Surrogate-model predictions

* 4H-SiC, substitutional Ca on the Si site paired with Ge at a site normally held by C at nearest-neighbour distance: surrogate HSE06 binding energy (positive if they attract) (between neutral defects) 0.85 eV